formula & symmetry & functional & remark & result \\
\hline
single-layer h-BN supported on Re(0001) & - & ML-r2SCAN+rVV10 with HSE06 band edges & this method failed a lab check & Schottky barrier to the conduction band 2.15 eV \\
LuInSeS2 & R3m & ML-HSE06 & - & predicted band gap 2.22 eV \\
Os(0001) bonded to BiOCl(001) & - & ML-r2SCAN+rVV10 with HSE06 band edges & - & Schottky barrier to the conduction band 0.08 eV \\
F-43m TbNiSb(110) on Fm-3m LiF(100) & - & ML-r2SCAN+rVV10 & this method failed a lab check & work of separation W_sep 0.44 J m-2 \\
AgSbSiO5 & Pnna & ML-r²SCAN & without LO-TO splitting & highest Γ-point phonon frequency 1037 cm^-1 \\
SnYCsBr6 & P312 & ML-HSE06 & - & predicted band gap 4.21 eV \\
GaBaKSb6S12 & P2_1/m & ML-HSE06 & - & predicted band gap 2.11 eV \\
CoSeO4·5H2O & P-1 & ML-r2SCAN+U and HSE06 & - & electronic dielectric constant 2.47 \\